Surrogate-model predictions

P42/nmc ZrO2(100) on C2/c BeP2(110) by ML-predicted r2SCAN+rVV10 -> work of separation per unit area 0.64 J/m^2